Rough figures, taken from calculations and perturbed at random

A lanthanum atom occupying a zirconium site next to an Y_Zr substitution in monoclinic ZrO2 was studied in approximate HSE06, where its ε(0/-2) referenced to the valence band edge equals 1.56 eV.
Within approximate HSE06, substitutional Al on the Si sublattice next to an extra, interstitial F atom in c-Si is found to have a binding energy evaluated at the valence band's top of 1.14 eV.
Within approximate HSE06, a nearest-neighbor pair of the N vacancy and a Ge_Al substitution in wurtzite AlN is found to have a complex binding energy, Ge_Al(+1) + v_N(-1) → Ge_Al–v_N(0) of 2.58 eV.
Within approximate HSE06, boron on the carbon site beside an Al_C substitution in C (Fd-3m) is found to have a transition level for 0/-1 relative to the VBM of 2.26 eV.
Substitutional Ga on the Al site and one Ge atom in place of a host Al atom on neighbouring sites in sapphire (Al2O3) was studied in approximate HSE06, where its transition level above valence band (+1/-1) equals 5.34 eV.
B substituting for Si next to Mg substituting for Si in 4H-SiC was studied in approximate HSE06 (remark: B_Si–Mg_Si can rearrange into a lower defect), where its binding energy of the -2 complex equals 0.16 eV.
Y occupying one Hf site immediately neighbouring Lu substituting for Hf in monoclinic HfO2 was studied in approximate HSE06, where its binding energy (positive if they attract) (Lu_Hf(0) + Y_Hf(0) → Lu_Hf–Y_Hf(0)) equals 0.81 eV.
The As_B-Si_B pair in cubic BAs (F-43m) was studied in approximate HSE06, where its defect-pair binding energy for As_B(0) + Si_B(+1) → As_B–Si_B(+1) equals -0.02 eV.
Within approximate HSE06, a nearest-neighbor pair of a F_i interstitial and substitutional Mn on the Ga sublattice in wurtzite GaN (P63mc) (remark: Mn_Ga–F_i can rearrange into a lower defect) is found to have a 0/-1 charge-state transition energy above the VBM of 1.17 eV.
The first-neighbour pair formed by the Mo_In substitutional defect and one Al atom in place of a host In atom in bixbyite In2O3 was studied in approximate HSE06, where its Fermi-level-dependent binding energy at the host's own trapped hole's level equals -0.83 eV.
The C-on-O substitution immediately neighbouring a single C atom replacing O in β-Ga2O3 was studied in approximate HSE06 (remark: C_O–C_O(+4) may not be converged; the host may rearrange around C_O–C_O(+4)), where its transition level above valence band (+4/+2) equals 0.76 eV.
A Ti atom occupying a Hf site in HfSiO4 (I41/amd) was studied in approximate HSE06, where its transition level above valence band (0/-1) equals 3.47 eV.